Surrogate-model predictions

HfO2 (Pca21), As on Hf's site next to Re on Hf's site / surrogate HSE06 / Eb (energy released on pairing) for neutral pair from neutral constituents: 1.24 eV
SiC (F-43m), Sn migration by the vacancy mechanism, 3C, on C's site, paired with a vacancy of C, charge 0 / ML-r2SCAN / migration barrier: 6.04 eV